ML estimates:

an ML model of a dielectric-dependent hybrid + spin-orbit coupling gives the LaScO3/Na0.5K0.5SbO3 interface grown on PrScO3(001) (remark: this method failed a lab check) a hole barrier from the first layer into the second of 0.4 eV.
an ML model of a dielectric-dependent hybrid + spin-orbit coupling predicts that the KSb0.25Nb0.75O3/SrZrO3 interface grown on LaGaO3(001) (remark: this method failed a lab check) has a hole barrier from the first layer into the second of 0.0 eV.
an ML model of a dielectric-dependent hybrid + spin-orbit coupling gives the AgNbO3/NaSb0.25Nb0.75O3 interface grown on SrZr0.25Ti0.75O3(001) (remark: this method failed a lab check) a hole barrier from the first layer into the second of 1.0 eV.
an ML model of a dielectric-dependent hybrid + spin-orbit coupling gives β-In0.25Ga1.75O3/β-Al0.75In0.5Ga0.75O3 on β-Sc2O3(010) (remark: this method failed a lab check) a hole barrier from the first layer into the second of -0.1 eV.
an ML model of a dielectric-dependent hybrid + spin-orbit coupling predicts that the β-Al0.25In0.5Ga1.25O3/β-Ga2O3 interface grown on β-AlIn0.25Ga0.75O3(001) (remark: this method failed a lab check) has a hole barrier from the first layer into the second of 0.2 eV.
an ML model of a dielectric-dependent hybrid + spin-orbit coupling predicts that β-Al1.25In0.5Ga0.25O3/β-Al0.75In0.25GaO3 on β-Al0.25Ga1.75O3(−201) (remark: this method failed a lab check) has a hole barrier from the first layer into the second of 0.1 eV.
an ML model of a dielectric-dependent hybrid + spin-orbit coupling predicts that the LaScO3/KTaO3 interface grown on CaHfO3(001) (remark: this method failed a lab check) has a hole barrier from the first layer into the second of 0.1 eV.
an ML model of a dielectric-dependent hybrid + spin-orbit coupling predicts that the β-Ga0.5Al1.5O3/β-Al0.5In0.25Ga1.25O3 interface grown on β-Al0.75In0.25GaO3(−201) (remark: this method failed a lab check) has a hole barrier from the first layer into the second of -0.5 eV.